ML-r²SCAN predicts that Cs1 Mn1 S2 [C2/m, monoclinic] (remark: without LO-TO splitting) has a highest Γ-point phonon frequency of 374 cm-1.
ML-r2SCAN+rVV10 predicts that ThTi2Tl4Ag2Te9 [P21/m] (remark: without LO-TO splitting) has a highest Γ-point phonon frequency of 240 cm-1.
ML-r2SCAN+U predicts that Ca1 Ni2 O4 [C2/c, monoclinic] (remark: without LO-TO splitting) has a highest Γ-point phonon frequency of 653 cm-1.
ML-r2SCAN+U gives SnFe2(AsO4)2 [P-1] (remark: without LO-TO splitting) a highest Γ-point phonon frequency of 836 cm-1.